Surrogate-model predictions

Te replacing O adjacent to a F interstitial defect (Te_O–F_i) in monoclinic HfO2 was studied in ML-HSE06 hybrid DFT, where its binding energy of the complex (Te_O[2−] + F_i[1−] ⇌ (Te_O–F_i)[3−], positive = bound) equals 0.6 eV. Within surrogate HSE06 hybrid DFT, Si on C's site next to a vacancy of Si in 4H-SiC in P63mc is found to have a binding energy of the complex (Si_C[0] + V_Si[0] ⇌ (Si_C–V_Si)[0], positive = bound) of 2.62 eV. Within ML-estimated HSE06 hybrid DFT, Nb replacing Al adjacent to the Al vacancy (NbAl–VAl) in α-Al2O3 in R-3c (remark: shallow levels aren't counted) is found to have a (2−/1−) charge transition level above the VBM of 5.08 eV.